## AuMo3F4S4 (P-6m2, no. 187)
ML-r2SCAN+rVV10 results
bulk modulus of elasticity: 39 GPa